Estimates for ideal, clean interfaces

* tetragonal Ta2B (001)/tetragonal Cs2HgO2 (101) junction: surrogate r²SCAN+rVV10 (remark: this method failed a lab check: work of separation) interfacial work of separation 0.6 J/m²
* C2/m Ga2O3(100) on Pnnm OsP2(101): surrogate r²SCAN+rVV10 interfacial work of separation 0.7 J/m²
* trigonal Te (10-10)/trigonal Hf2N2S (0001) junction: surrogate r²SCAN+rVV10 interfacial work of separation 0.4 J/m²
* interface between Al (001) and zircon-type ZrSiO4 (100): surrogate r²SCAN+rVV10 (remark: this method failed a lab check: a work of adhesion's change between two substrates) interfacial work of separation 1 J/m²
* I4/mcm Cr5B3(001) on Cmc21 Bi2GeO5(110): surrogate r²SCAN+rVV10 (remark: this method failed a lab check: work of separation) interfacial work of separation 2.8 J/m²
* cubic Al (111)/hexagonal Os (10-11) junction: surrogate r²SCAN+rVV10 interfacial work of separation 5.2 J/m²
* Cmcm NbB(010) on I41/amd TbVO4(110): surrogate r²SCAN+rVV10 (remark: this method failed a lab check: work of separation) interfacial work of separation 2.3 J/m²
* Cd(0001) on Mo2N(100) (anti-anatase structure): surrogate r²SCAN+rVV10 (remark: this method has passed no lab check, and failed one on pairs that react) interfacial work of separation 1.8 J/m²
* Fd-3m LaRu2(100) on Cmcm NaAlF4(010): surrogate r²SCAN+rVV10 (remark: this method failed a lab check: work of separation) interfacial work of separation 0.7 J/m²
* Pm-3m PaIr3(100) on Pnma LaLuO3(001): surrogate r²SCAN+rVV10 (remark: this method failed a lab check: work of separation) interfacial work of separation 1.9 J/m²
* tetragonal K2PtCl4 (001)/rhombohedral Ga2O3 (10-11) junction: surrogate r²SCAN+rVV10 interfacial work of separation 0.4 J/m²
* TiSi2 (001) (Fddd)/rhombohedral KNdS2 (0001) junction: surrogate r²SCAN+rVV10 (remark: this method failed a lab check: work of separation) interfacial work of separation 0.3 J/m²
* orthorhombic Mo2C (101)/trigonal BiPO4 (0001) junction: surrogate r²SCAN+rVV10 (remark: this method failed a lab check: work of separation) interfacial work of separation 2.1 J/m²
* cubic Pt (111)/cubic LaB6 (111) junction: surrogate r²SCAN+rVV10 interfacial work of separation 3.4 J/m²
* tetragonal MnPt (001)/orthorhombic Pd7Se4 (010) junction: surrogate r²SCAN+rVV10 interfacial work of separation 3.2 J/m²
* interface between Mo (110) and rutile-type RuO2 (100): surrogate r²SCAN+rVV10 (remark: this method has passed no lab check, and failed one on pairs that react) interfacial work of separation 4.3 J/m²
* orthorhombic Rb2PtS2 (001)/orthorhombic YAlO3 (001) junction: surrogate r²SCAN+rVV10 interfacial work of separation 0.4 J/m²
* Pm-3m TbHg(100) on I41/amd TiO2(112): surrogate r²SCAN+rVV10 (remark: this method failed a lab check: work of separation) interfacial work of separation 2.7 J/m²
* rhombohedral CsICl2 (10-11)/tetragonal CdZnTe2 (100) [zincblende (110)] junction: surrogate r²SCAN+rVV10 interfacial work of separation 0.5 J/m²
* cubic TaN (100)/tetragonal PrOBr (001) junction: surrogate r²SCAN+rVV10 (remark: this method failed a lab check: work of separation) interfacial work of separation 0.4 J/m²
* tetragonal In (001)/tetragonal FePd (101) junction: surrogate r²SCAN+rVV10 interfacial work of separation 2.3 J/m²
* cubic YbHg (110)/tetragonal InGaSb2 (100) [zincblende (110)] junction: surrogate r²SCAN+rVV10 (remark: this method failed a lab check: work of separation) interfacial work of separation 1.5 J/m²
* cubic Fe4N (111)/cubic YB12 (111) junction: surrogate r²SCAN+rVV10 interfacial work of separation 6.2 J/m²
* tetragonal CdGeAs2 (101)/orthorhombic Zn2SnO4 (001) [spinel (100)] junction: surrogate r²SCAN+rVV10 interfacial work of separation 0.9 J/m²